crystal & space group & system & method & result \\
\hline
cubic MoY₂₂C₆ & Fm3̄m & (100) surface plane & ML-BEEF-vdW, on RPBE's structures & BEEF-vdW-computed energy of adsorption for CO -3.31 eV \\
hexagonal Ti₂Ni₁₂P₇ & P6̄ & (123̄1) surface plane & ML-RPBE & RPBE-calculated hydrogen adsorption energy ΔE_H* -0.62 eV \\
hexagonal O₅Rh₃B & P6₃/mcm & (101̄0) surface plane & ML-r2SCAN meta-GGA & adsorption energy of COOH calculated with the r²SCAN functional -1.75 eV \\
tetragonal CeYSn₄ & I4̄m2 & (112) surface plane & an ML model of the study of adsorption in HSE06+D4 (starting from r2SCAN's structures) & HSE06+D4 adsorption energy of oxygen -1.49 eV \\